Surrogate-model predictions

Formula  Case  Theory  Remark  Result
α-quartz silica  Kᵢ-As_Si pair  estimated HSE06  shallow levels aren't counted  ε(1+/0) − Ev 3.02 eV
antiferrodistortive strontium titanate  Nᵢ-Al_Ti pair  ML-estimated HSE06  shallow levels aren't counted  ε(3+/2+) − Ev 0.46 eV